Machine-learning estimates for real and hypothetical materials (not simulated directly)

Calculations on an Yb₃Ge₅ contact on GaN(0001) with ML-r2SCAN with HSE06 band edges (remark: this method failed a lab check) yield a Schottky barrier to the conduction band of 1.0 eV.